Surrogate-model predictions for known or invented materials (not first-principles results)

Mg₂KRbAs₂(0 0 1) surface [P4mm], from the bulk band edges | ML-HSE06 | E_vac − E_VBM: 1.96 eV
V₃InO₉ [P6̄c2], substitutional silicon impurity at the vanadium site (Si_V) | ML-HSE06 (remark: further charges may be stable) | acceptor level (0/-) above Ev: 1.38 eV
a-SnSbO (atomic ratio Sn:Sb:O = 14:10:76) | ML-r2SCAN (remark: a learned potential made the glass) | static dielectric constant ε0: 13.0
hexagonal Re(101̄0)/trigonal TiS₂(0001) | ML-r2SCAN+rVV10 with HSE06 band edges (remark: this method failed a lab check) | Ec − EF at the interface: 0.22 eV
SnBe$_2$GeAs$_4$ [#82], dysprosium on the tin site, at the defect's most favorable μ limit | ML-r2SCAN with HSE06 band edges (remark: further charges may be stable) | defect formation energy with EF halfway between the VBM and CBM: 2.14 eV
KNaAg2I4 [I222] | ML-HSE06 | estimated energy band gap: 2.58 eV
CoSi₂Bi [P2₁/c] | ML-r2SCAN+rVV10 | elastic shear modulus: 39.9 GPa
Zn₂IrLa₄ [C2/m] | ML-r2SCAN | Drude plasma energy ħΩ_p: 2.76 eV
Ni(ScF4)F [I-4], (112) surface | ML-r2SCAN+U | surface energy: 0.67 J m⁻²
AuGa contact on Si(111), with segregated Ca | ML-r2SCAN | interfacial energy per unit area (γ_int): 0.26 J m⁻²
Sm4NiSn7Cl4O12 [P1] | ML-HSE06 (remark: 4f levels left out) | estimated energy band gap: 2.13 eV
HoScB4 [P6/mmm], (10-10) surface | ML-RPBE | E_ads of OH (RPBE): -2.16 eV
La8Cu2Al [C2/m], neutral Al vacancy, Al-rich | ML-r2SCAN | E_form: 1.73 eV
cubic RuAl(100)/monoclinic Zn₂V₂O₇(110) | ML-r2SCAN+rVV10 with HSE06 band edges (remark: this method failed a lab check) | Ec − EF at the interface: 0.43 eV
In₅CrTi₆ [Immm] | ML-r2SCAN | Drude plasma energy ħΩ_p: 1.88 eV
SnAl₂MgAs₄ [Ia3̄] | ML-GW (G0W0@r2SCAN) | estimated energy band gap: 1.80 eV
TbKCs₂Br₆ [Fm3̄m] | ML-HSE06 | electronic part of the relative permittivity (εel): 2.76
Hf₄InS₈ [R3̄m] | ML-r2SCAN+rVV10 | incompressibility: 33.0 GPa
Sr₈Ni₇Co(0 1 0) surface [P1̄] | ML-r2SCAN | work function φ: 2.43 eV
hexagonal Pd₂Si(101̄0) on a cubic RbCaF₃(100) substrate | ML-r2SCAN+rVV10 (remark: this method failed a lab check) | ideal work of separation: 0.64 J m⁻²
fcc Ag(111) on an orthorhombic CsS(010) substrate | ML-r2SCAN+rVV10 (remark: this method failed a lab check) | ideal work of separation: 0.56 J m⁻²
FeCo₂Ga contact on GaN(0001̄) | ML-r2SCAN | interfacial energy per unit area (γ_int): 2.66 J m⁻²
Tl contact on GaSb(110) | ML-r2SCAN | interfacial energy per unit area (γ_int): 0.47 J m⁻²
FeMnTeO₆ [P3̄1c] | ML-r2SCAN+U and HSE06 | static k value: 14.5
LiFe3(MoO4)2(OH)6 [R-3m] | ML-r2SCAN+U | CBM effective mass: 13.9 m₀
Ru2P on CdSe(000-1) | ML-r2SCAN with HSE06 band edges (remark: this method failed a lab check) | Ec − EF at the interface: 0.22 eV
Be₈CaN₆ [P4̄3m], beryllium-on-nitrogen antisite defect (Be_N), in the growth that favours it most | ML-r2SCAN with HSE06 band edges (remark: further charges may be stable) | defect formation energy with EF halfway between the VBM and CBM: 3.37 eV
NbSb2 [C2/m] | ML-PBEsol | ρ(300 K): 56 micro-ohm cm
Ba₂GeN₂ [I4₁/amd] | ML-r2SCAN | formation energy: -0.68 eV/atom
MnNa₂GeO₄ [P2/c] | ML-r2SCAN, with HSE06's ε∞ | static k value: 10.5
Pd₆Ag₂SrSe₅S₉ [P1̄] | ML-HSEsol | electronic part of the relative permittivity (εel): 11.7
RhHf₂As [P2₁/m] | ML-r2SCAN | incompressibility: 160 GPa